A fitted model's guesses for possibly hypothetical materials:

| Compound | Functional | Shortest distance across the interface [Å] |
|---|---|---|
| tetragonal Pt2Si (101)/tetragonal HfSiO4 (101) | ML-r²SCAN+rVV10 | 2.21 |
| tetragonal La2BiO2 (101)/cubic Na2O (110) | ML-r²SCAN+rVV10 | 2.21 |
| P-62m TaN(11-20) on Ibam SiS2(010) | ML-r²SCAN+rVV10 | 3.04 |
| cubic TiCoSb (110)/cubic Rh (100) | ML-r²SCAN+rVV10 | 2.43 |
| C2/c Bi2Se3O10(100) on P63/mmc BaAgP(11-20) | ML-r²SCAN+rVV10 | 2.24 |
| cubic RbCaF3 (110)/cubic PbS (100) | ML-r²SCAN+rVV10 | 2.56 |
| monoclinic BiO2 (100)/tetragonal BaWO4 (001) | ML-r²SCAN+rVV10 | 2.53 |
| hexagonal Pt2B (0001)/cubic CaTe (100) | ML-r²SCAN+rVV10 | 2.78 |
| hexagonal AlTi4N3 (0001)/hexagonal CdS (10-10) | ML-r²SCAN+rVV10 | 2.41 |
| tetragonal Zr3GeO8 (001)/cubic Si (100), lattice match 3 | ML-r²SCAN+rVV10 | 1.70 |
| orthorhombic La3TaO7 (001)/trigonal SiO2 (10-10) | ML-r²SCAN+rVV10 | 1.59 |
| tetragonal VNi3 (101)/TiSi2 (111) [Fddd] | ML-r²SCAN+rVV10 | 2.16 |
| orthorhombic Sr3SiO (010)/tetragonal AlGaAs2 (001) [zincblende (100)] | ML-r²SCAN+rVV10 | 1.82 |
| hexagonal NbGe2 (10-10)/orthorhombic Al2TiO5 (010) | ML-r²SCAN+rVV10 | 2.02 |
| P63/mmc Sm(0001) on Fm-3m CaO(100) | ML-r²SCAN+rVV10 | 2.41 |
| cubic Ag (111)/orthorhombic BaZnF4 (110) | ML-r²SCAN+rVV10 | 2.45 |
| orthorhombic ScGe2 (021)/orthorhombic MgNb2O6 (100) | ML-r²SCAN+rVV10 | 2.01 |
| cubic CdTe (100)/hexagonal Zr2InN (0001) | ML-r²SCAN+rVV10 | 2.81 |
| P21/m MoTe2(001) on P31c Si3N4(10-10) | ML-r²SCAN+rVV10 | 2.45 |
| tetragonal Ca4Bi2O (001)/tetragonal Cu2HgSiTe4 (001) | ML-r²SCAN+rVV10 | 2.69 |
| tetragonal FePt (100)/orthorhombic BaPd (111), lattice match 3 | ML-r²SCAN+rVV10 | 2.61 |
| cubic KH (100)/orthorhombic RuAs2 (010) | ML-r²SCAN+rVV10 | 2.48 |
| cubic SrS (100)/orthorhombic Nb5B6 (010) | ML-r²SCAN+rVV10 | 2.61 |
| orthorhombic RbO (011)/rhombohedral Ga2O3 (01-12) | ML-r²SCAN+rVV10 | 2.73 |
| hexagonal MoP (10-10)/cubic AlAs (111)A, lattice match 2 | ML-r²SCAN+rVV10 | 2.34 |
| cubic LaSn3 (100)/cubic GaP (110), lattice match 2 | ML-r²SCAN+rVV10 | 2.67 |
| orthorhombic Cu3Sn (001)/orthorhombic Bi2TeO6 (010) | ML-r²SCAN+rVV10 | 1.98 |
| cubic ScRh3 (111)/hexagonal MoSe2 (0001), lattice match 2 | ML-r²SCAN+rVV10 | 2.43 |
| Im-3m Nb(100) on Pnna SnWO4(100) | ML-r²SCAN+rVV10 | 2.09 |
| monoclinic Nb2Se (100)/hexagonal Re (0001) | ML-r²SCAN+rVV10 | 2.55 |
| cubic YAg (110)/hexagonal Na3Sb (10-10) | ML-r²SCAN+rVV10 | 2.94 |
| orthorhombic Cu3Al (100)/tetragonal CdZnTe2 (100) [zincblende (110)] | ML-r²SCAN+rVV10 | 2.51 |